ML estimates for materials that may not exist (not calculations).

Ni3InS3 (space group I4132) by ML-r²SCAN → formation energy per atom -0.43 eV atom⁻¹
Ag1 Sb5 (space group No. 140) by ML-r²SCAN → formation energy per atom 0.15 eV atom⁻¹